We used a machine-learned model to estimate what the named method would give for every value below; these are not calculations or measurements. Some random noise has been added.

Going by ML-estimated r2SCAN, the minimum segregation energy (interface minus semiconductor interior, at the most favourable site) for the Zn-on-Si substitution placed at the HfIr3 (relaxed from COD 1522740)-on-Si(111) interface (remark: an idealized interface) should be -2.1 eV.
ML-estimated HSE06 | rutile SnO2 containing a vacancy left by a missing Sn atom and a single Ni atom replacing Sn as nearest neighbours | binding energy (drop in energy from two distant neutral defects to one neutral pair) | about 0.53 eV
Modelling a defect pair in SiGe, ordered as zinc blende (the real alloy is random) with a vacant Si site next to Pt substituting for Si (remark: all defects neutral) with ML-estimated HSE06, one finds that the defect-defect binding energy is about 2.4 eV.
Next is the first-neighbour pair formed by a substitutional Nb atom and Si at a site normally held by Ge in germanium, where ML-estimated HSE06 puts the pair binding strength (energy by which the neutral pair lies below its separate neutral constituents) at about 0.1 eV.
In ML-estimated r2SCAN, the segregation energy (final minus initial energy as the dopant leaves the semiconductor interior for the best interface site) associated with Be occupying one Si site at the boundary between SiGe(001) and a film of Re (hcp) (remark: an idealized interface) is -1.3 eV.
The ML-estimated r2SCAN data give the dopant segregation energy (positive if the dopant prefers the semiconductor interior to every interface site) for one Sc atom in an interstitial position in the interfacial region of LaOs2/Si(111) (remark: an idealized interface) as about -2.6 eV.
For the 1NN complex of the Ga_Cu substitutional defect with a single H interstitial in cuprite Cu2O, we find the ML-estimated HSE06 complex binding energy (sum of the two neutral formation energies minus that of the neutral pair) to be 1.5 eV.
The pair binding energy that ML-estimated HSE06 assigns to one Cl atom in place of a host O atom and the F interstitial side by side in θ-Al2O3 (remark: all defects neutral) is 3.5 eV.
The ML-estimated r2SCAN value of the solute segregation energy (energy with the dopant at its preferred interface site less that with it in the semiconductor) for the Co_i defect at an interface site in the amorphous Zn0.7Zr0.3O1.3/Si(001) stack (remark: an idealized interface; a learned potential made the glass) is -0.2 eV.
